A fitted model's guesses for real and hypothetical materials:

CdF₂·2H₂O in I4̄m2, tetragonal by ML-r2SCAN shifted to the HSE06 gap => refractive index along the c axis at 589 nm 1.51
CsCe2Br7 in Pnma by ML-r2SCAN+U shifted to the HSE06 gap => refractive index along the c axis at 589 nm 1.79
Rb3LiOsO4 in C2/c by ML-r2SCAN shifted to the HSE06 gap => refractive index along the c axis at 589 nm 1.86
NpPS₄ in I4₁/acd, tetragonal by ML-r2SCAN shifted to the HSE06 gap => refractive index along the c axis at 589 nm 2.47
NaAlS₂ in R3̄m, rhombohedral by ML-r2SCAN shifted to the HSE06 gap => refractive index along the c axis at 589 nm 2.20
Ba(BiF₃)(BiF₆)₂ in P2₁2₁2₁, orthorhombic by ML-r2SCAN shifted to the HSE06 gap => refractive index along the c axis at 589 nm 1.69
Ca₂Mg₂ZnSnP₄ in P1, triclinic by ML-r2SCAN shifted to the HSE06 gap => refractive index along the c axis at 589 nm 3.72
CsGdNiO3 in Cmcm by ML-r2SCAN+U shifted to the HSE06 gap => refractive index along the c axis at 589 nm 1.96
K₂CdZnAs₂ in Ibam, orthorhombic by ML-r2SCAN+rVV10 shifted to the HSE06 gap => refractive index along the c axis at 589 nm 3.54
Mg₅MnCl₁₂ in C2/m, monoclinic by ML-r2SCAN+U+rVV10 shifted to the HSE06 gap => refractive index along the c axis at 589 nm 1.72
Ba₃V₂S₄O₄ in Fmm2, orthorhombic by ML-r2SCAN+rVV10 shifted to the HSE06 gap => refractive index along the c axis at 589 nm 2.48
Mn₁₄CdCoO₁₆ in Pmmm, orthorhombic by ML-r2SCAN+U shifted to the HSE06 gap => refractive index along the c axis at 589 nm 2.20